Estimated by a model fitted to DFT

Formula, Theory, Remark, Result
Sr(001) on V-ended VB2(0001) (aluminium diboride structure), ML-r²SCAN+rVV10, "this method has passed no lab check, and failed one on pairs that react", interface separation energy 1.61 J/m2
Nb(100) (Im3̄m) on top of MnSb(101̄0) (P6₃/mmc), ML-r²SCAN+rVV10, -, work of separation per unit area 2.91 J/m2
Be(0001) (P6₃/mmc) on top of LaPt₂(110) (Fd3̄m), ML-r²SCAN+rVV10, -, work of separation per unit area 3.19 J/m2
LaPt₂(110) (Fd3̄m) on top of Ca(110) (Fm3̄m), ML-r²SCAN+rVV10, -, work of separation per unit area 2.33 J/m2
NiSb₂(101) (Pnnm) on top of Li₂AgSb(100) (F4̄3m), ML-r²SCAN+rVV10, this method failed a lab check: work of separation, work of separation per unit area 1 J/m2
Cmcm NbB(001) on I4/mmm Ba3In2O6(001), ML-r²SCAN+rVV10, this method failed a lab check: work of separation, work of separation per unit area 2.18 J/m2
ZrS(001) (P4/nmm) on top of Cu₃TaS₄(110) (P4̄3m), ML-r²SCAN+rVV10, this method failed a lab check: work of separation, work of separation per unit area 0.59 J/m2
P63/mmc Ti2GaC(0001) on P63/mmc Ti2AlN(0001), ML-r²SCAN+rVV10, -, work of separation per unit area 5.04 J/m2
I41/amd Sn(110) on Pm-3m VTc(110), ML-r²SCAN+rVV10, -, work of separation per unit area 3.2 J/m2
ScNi₂(110) (Fd3̄m) on top of Ag₂SO₄(011) (Fddd), ML-r²SCAN+rVV10, this method failed a lab check: work of separation, work of separation per unit area 2.8 J/m2
CoAl(111) (Pm3̄m) on top of TaS₂(0001) (P6₃/mmc), ML-r²SCAN+rVV10, -, work of separation per unit area 2.39 J/m2
PdAs₂(100) (Pa3̄) on top of TiNiSn(100) (F4̄3m), ML-r²SCAN+rVV10, this method failed a lab check: work of separation, work of separation per unit area 2.64 J/m2
Be(101̄1) (P6₃/mmc) on top of CsCl(110) (Pm3̄m), ML-r²SCAN+rVV10, this method failed a lab check: work of separation, work of separation per unit area 0.35 J/m2
Ti₆O(101̄0) (P3̄1c) on top of GaBO₃(101̄1) (R3̄c), ML-r²SCAN+rVV10, this method failed a lab check: work of separation, work of separation per unit area 3.02 J/m2
Im-3m K(110) on P-3m1 Ti2O(01-11), ML-r²SCAN+rVV10, -, work of separation per unit area 0.62 J/m2
I4/mcm CuAl2(101) on Im-3m Fe(110), ML-r²SCAN+rVV10, -, work of separation per unit area 3.73 J/m2
VP(101̄0) (P6₃/mmc) on top of Cr(100) (Im3̄m), ML-r²SCAN+rVV10, -, work of separation per unit area 3.5 J/m2
C(0001) (P6₃/mmc) on top of ZrO₂(101) (P4₂/nmc), ML-r²SCAN+rVV10, this method failed a lab check: work of separation, work of separation per unit area 0.35 J/m2
Cr(100) (Im3̄m) on top of Cu₂CdGeTe₄(110) (I4̄2m), ML-r²SCAN+rVV10, this method failed a lab check: work of separation, work of separation per unit area 1.93 J/m2
Pd₁₆S₇(110) (I4̄3m) on top of Pd₂Ge(112̄1) (P6̄2m), ML-r²SCAN+rVV10, -, work of separation per unit area 2.65 J/m2
Tm(101̄1) (P6₃/mmc) on top of TaAs(103) (I4₁md), ML-r²SCAN+rVV10, -, work of separation per unit area 3.07 J/m2
KH(100) (Fm3̄m) on top of RbYS₂(101̄1) (R3̄m), ML-r²SCAN+rVV10, -, work of separation per unit area 0.25 J/m2
NiAl(110) (Pm3̄m) on top of LaSb(100) (Fm3̄m), ML-r²SCAN+rVV10, -, work of separation per unit area 1.51 J/m2
Fm-3m Ir(111) on P3221 SiO2(10-11), ML-r²SCAN+rVV10, this method failed a lab check: work of separation, work of separation per unit area 2.34 J/m2